Mo2C (P2221)
functional: ML-r2SCAN meta-GGA
transverse sound speed: 4.0 km/s

Mg2MnSc2S6 (C2/m), 300 K
functional: ML-r2SCAN meta-GGA
heat capacity weighted anharmonic linewidth percent of frequency: 3.2